{"compound": "a-Ti₀.₈₈Al₀.₁₂OxNy (N/(N+O) = 0.33)", "method": "ML-r²SCAN+rVV10", "remark": "a learned potential made the glass", "Young's modulus E [GPa]": 159}